Output of a DFT surrogate (not simulated directly).

CsAgAc$_2$F$_8$ in Pmmm by ML-r²SCAN shifted to the HSE06 gap => birefringence at 589 nm 0.0070
P$_{13}$H$_{18}$O$_3$ in P2$_1$ by ML-r²SCAN+rVV10 shifted to the HSE06 gap => birefringence at 589 nm 0.111
C$_8$H$_{10}$Cd$_2$Br$_4$O$_{10}$S in P$\bar{1}$ by ML-r²SCAN+rVV10 shifted to the HSE06 gap => birefringence at 589 nm 0.224
N$_8$H$_8$Cl$_2$O$_4$At in P$\bar{1}$ by ML-r²SCAN+rVV10 shifted to the HSE06 gap => birefringence at 589 nm 0.31
K$_3$W$_2$Br$_9$ in P6$_3$/m by ML-r²SCAN+U+rVV10 shifted to the HSE06 gap => birefringence at 589 nm 0.073
AlSeI in Pca21 by ML-r²SCAN+rVV10 shifted to the HSE06 gap => birefringence at 589 nm 0.071
ZnGa$_4$As$_4$S in R3m by ML-r²SCAN shifted to the HSE06 gap => birefringence at 589 nm 0.066
BrF$_5$ in Cmc2$_1$ by ML-r²SCAN+rVV10 shifted to the HSE06 gap => birefringence at 589 nm 0.143
Cr2Ag2Ge2S7 in P1 by ML-r²SCAN shifted to the HSE06 gap => birefringence at 589 nm 0.27
Na3Ta4CuN8 in Pm by ML-r²SCAN shifted to the HSE06 gap => birefringence at 589 nm 0.85
Ba$_2$Cd$_2$O$_2$SeS in P3m1 by ML-r²SCAN+rVV10 shifted to the HSE06 gap => birefringence at 589 nm 0.159
YVO$_4$ in P4/nbm by ML-r²SCAN shifted to the HSE06 gap => birefringence at 589 nm 0.160
CaY$_2$Se$_4$ in Cmcm by ML-r²SCAN shifted to the HSE06 gap => birefringence at 589 nm 0.073
K$_2$S$_2$O$_7$ in P$\bar{1}$ by ML-r²SCAN shifted to the HSE06 gap => birefringence at 589 nm 0.0170
LiSbF$_6$ in R$\bar{3}$ by ML-r²SCAN shifted to the HSE06 gap => birefringence at 589 nm 0.0033
RbSbNa2F8 in I422 by ML-r²SCAN shifted to the HSE06 gap => birefringence at 589 nm 0.0064
FrCsI$_2$F$_{12}$ in I2$_1$2$_1$2$_1$ by ML-r²SCAN shifted to the HSE06 gap => birefringence at 589 nm 0.028
Cs$_3$Na$_3$PbF$_8$ in Pmmm by ML-r²SCAN+rVV10 shifted to the HSE06 gap => birefringence at 589 nm 0.0111
Cs$_2$ZnPb in Cmcm by ML-r²SCAN shifted to the HSE06 gap + spin-orbit coupling => birefringence at 589 nm 1.02
LiMgGa2SnSe4 in P21/c by an ML model of an independent-particle absorption spectrum (r²SCAN+rVV10, shifted to HSE06's gap) => birefringence at 589 nm 0.26
Co$_6$Cu$_4$Cl$_{10}$O$_5$ in P$\bar{3}$m1 by ML-r²SCAN+rVV10 shifted to the HSE06 gap => birefringence at 589 nm 0.046
IrSnCl in C2/m by ML-r²SCAN+rVV10 shifted to the HSE06 gap => birefringence at 589 nm 0.71
Ba$_2$HgBiAs in P2$_1$/m by ML-r²SCAN shifted to the HSE06 gap + spin-orbit coupling => birefringence at 589 nm 0.62
Ra$_2$InPuO$_6$ in C2 by ML-r²SCAN shifted to the HSE06 gap => birefringence at 589 nm 0.033